Surrogate-model predictions

{"compound": "Pm-3m FeRh(111) on I4/mcm Cr5B3(112)", "method": "ML-r2SCAN+rVV10", "separation work [J/m²]": 4.8}
{"compound": "P63/mmc Ti2InN(0001) on R-3 CaSnO3(0001)", "method": "ML-r2SCAN+rVV10", "remark": "this method failed a lab check: work of separation", "separation work [J/m²]": 2.6}
{"compound": "TiRu(110)/Cu3Al(100)", "method": "ML-r2SCAN+rVV10", "separation work [J/m²]": 4}
{"compound": "R-3m B(10-11) on Fm-3m Na2Te(111)", "method": "ML-r2SCAN+rVV10", "separation work [J/m²]": 1.1}